Estimates, from a fitted model

Table. ML-estimated incompressibility [GPa].
PbS2, 56
FePt3O6, 237
K0.4Na0.6CoF3 [Pm-3m, #221], 72
Ba2La(CuO2)4, 106
Zr3Rh3N, 205